ML-r2SCAN meta-GGA predicts that nickel nitrate (Ni(NO3)2) (R-3) has a hole effective mass of 5.2 m0.
ML-r2SCAN+rVV10 with HSE06 band edges gives Al3Sc(111) on BaO-ended BaZrO3(001) (cubic perovskite structure) an n-SBH of 0.87 eV.
ML-r2SCAN with HSE06 band edges predicts that zinc oxide (000-1) covered by YAg (remark: this method failed a lab check) has an n-SBH of -0.11 eV.
ML-r2SCAN meta-GGA gives Ti alloyed with In (T = 600 K) a GB segregation free energy of -0.23 eV.
ML-r2SCAN+U gives the gallium vanadium oxide GaV3O9 (C2/m) a formation enthalpy of -2.25 eV atom⁻¹.
ML-r2SCAN meta-GGA predicts that amorphous Ti66Ta24Si10 (remark: a learned potential made the glass; the modulus is about 15% above a fully relaxed glass's) has an elastic modulus of 114 GPa.
ML-r2SCAN with HSE06 band edges gives N_{i} in triphosphorus pentanitride (P3N5) (Cmcm) (remark: further charges may be stable) an E(+1/0) - E_VBM of 1.60 eV.
ML-r2SCAN+rVV10 with HSE06 band edges predicts that cubic rubidium fluoride (100)/monoclinic AsS2(100) has a hole barrier from RbF into AsS2 of -2.23 eV.
ML-r2SCAN+U predicts that Mo2V2AuAgO12 (P2/c) has a bulk elastic modulus of 52 GPa.
ML-r2SCAN meta-GGA gives amorphous Hf58Ni19Ge14Al9 oxide (remark: a learned potential made the glass) an εs of 15.6.
ML-r2SCAN meta-GGA gives a dilute Cu solute in nickel (Ni) (P6/mmm) a heat of solution ΔH_sol from the pure element of 0.17 eV.
ML-r2SCAN meta-GGA gives the (001) face of rubidium barium tantalum oxide Rb2BaTa2O7 (I4/mmm) a valence band maximum below the vacuum level of 3.72 eV.
ML-r2SCAN+rVV10 predicts that the lithium manganese molybdenum selenide Li4MnMo6Se9 (Cc) has a formation enthalpy of -0.83 eV atom⁻¹.
ML-r2SCAN meta-GGA gives AcAsSe (P-4c2) an average electron effective mass of 0.245 m0.
ML-r2SCAN meta-GGA predicts that CdAg2SiSe3S (Cm) has an optical permittivity ε_opt of 6.83.
ML-r2SCAN meta-GGA gives ordered Zn0.25Cd0.75O (Cmmm) (remark: without LO-TO splitting) a highest phonon wavenumber at q = 0 (without LO–TO splitting) of 467 cm⁻¹.